Values estimated by a neural network for materials that may not exist (not simulated directly)

ML-r2SCAN meta-GGA run on AlAuTi₄N₂ [P6̄m2, hexagonal] finished: electronic DOS g(EF) = 0.455 per eV per atom
ML-r2SCAN meta-GGA run on Ga₂Mn₂Ca₂Sr [R3̄m, rhombohedral] finished: ε2^inter(5 eV) = 4.53
ML-r2SCAN+rVV10 run on WSi₂ (110) covered by Co₂MnGe (111), coincidence cell 2 finished: minimum atom–atom distance between film and substrate = 2.27 Å
ML-r2SCAN+rVV10 shifted to the HSE06 gap run on Ag₂SrSiTe₄ [I222, orthorhombic] finished: direct absorption onset at α = 10 μm⁻¹ = 2.19 eV
ML-HSE06 hybrid DFT run on TiCuO₂ [R3̄m, rhombohedral], substitutional Se on the O site (Se_O) (remark: further charges may be stable) finished: (0/1−) charge transition level below the CBM = 0.15 eV
ML-r2SCAN meta-GGA run on BeCo₂Al₂Si [Cmcm, orthorhombic] finished: energy by which FM order is favored over the best competing order = -1 meV per magnetic atom
ML-r2SCAN+rVV10 run on In₄Te₃ [Pnnm, orthorhombic], temperature: 300 K finished: median heat-carrier speed = 1.35 km/s
ML-r2SCAN+rVV10 run on PdYPO₄F₂ [Cmcm, orthorhombic] finished: cohesive energy per atom = 5.63 eV/atom
ML-r2SCAN meta-GGA run on Au₂FeV [P4/mmm, tetragonal] finished: spectral width of the hyperbolic regime = 0.000 eV
ML-r2SCAN shifted to the HSE06 gap run on AuGe2BO6 [C2] finished: α_direct at λ = 589 nm = 0.0 per μm
ML-r2SCAN meta-GGA run on Al₆B₅O₁₅F₃ [P6₃/m, hexagonal] finished: c-axis hole effective mass = 4.6 mₑ
ML-r2SCAN meta-GGA run on (101̄4) BiY₂Se surface [R3̄m, rhombohedral] finished: direction-averaged surface stress (tensile positive) = 1.56 N/m